Estimated by a model fitted to DFT

compound	functional	remark	result
Ca₂SiO₄(010) [Pnma] with a ZrO₂(210) [Pca2₁] overlayer	ML-estimated r2SCAN+rVV10	-	work of separation per unit area 1.98 J/m^2
Pm-3m Ti3AlN(110) on I4/mmm TaNi2(001)	ML-estimated r2SCAN+rVV10	-	work of separation per unit area 4.73 J/m^2
I41md TaAs(103) on R-3m As(0001)	ML-estimated r2SCAN+rVV10	-	work of separation per unit area 0.6 J/m^2
I-43d Y2C3(100) on Pm-3m ErMg(100)	ML-estimated r2SCAN+rVV10	-	work of separation per unit area 2.66 J/m^2
AlAs(100) [F-43m] with a Cr₅B₃(101) [I4/mcm] overlayer	ML-estimated r2SCAN+rVV10	this method failed a lab check: work of separation	work of separation per unit area 3.22 J/m^2
Cu₂O(111) [Pn-3m] with a Ti₃AlC(111) [Pm-3m] overlayer	ML-estimated r2SCAN+rVV10	this method failed a lab check: work of separation	work of separation per unit area 4.4 J/m^2
I4/mmm WSi2(001) on Immm K2PtS2(001)	ML-estimated r2SCAN+rVV10	this method failed a lab check: work of separation	work of separation per unit area 0.35 J/m^2
TaN(10-11) [P-62m] with a LuRh₂(100) [Fd-3m] overlayer	ML-estimated r2SCAN+rVV10	-	work of separation per unit area 3.43 J/m^2
Pm-3m FeRh(100) on Fm-3m HoAs(100)	ML-estimated r2SCAN+rVV10	-	work of separation per unit area 3.12 J/m^2
CuInSe₂(101) [I-42d] with a K₂MgH₄(001) [I4/mmm] overlayer	ML-estimated r2SCAN+rVV10	-	work of separation per unit area 0.36 J/m^2
Li₂S(110) [Fm-3m] with a HgF₂(110) [Fm-3m] overlayer	ML-estimated r2SCAN+rVV10	-	work of separation per unit area 2.03 J/m^2
Co₂AlSi₂(01-11) [P-3m1] with a Sc₃InN(110) [Pm-3m] overlayer	ML-estimated r2SCAN+rVV10	-	work of separation per unit area 2.35 J/m^2
GeO₂(10-10) [P3₁21] with a Sc₂C(10-10) [P-3m1] overlayer	ML-estimated r2SCAN+rVV10	this method failed a lab check: work of separation	work of separation per unit area 3.64 J/m^2
B-terminated Mo₂B(001) covered by Ag(001)	ML-estimated r2SCAN+rVV10	this method has passed no lab check, and failed one on pairs that react	interface separation energy 2.46 J/m^2
ZnTe(111)A [F-43m] with a FeNi(101) [P4/mmm] overlayer	ML-estimated r2SCAN+rVV10	this method failed a lab check: work of separation	work of separation per unit area 1.34 J/m^2
Cd(10-11) [P6₃/mmc] with a CaAg(010) [Cmcm] overlayer	ML-estimated r2SCAN+rVV10	-	work of separation per unit area 1.53 J/m^2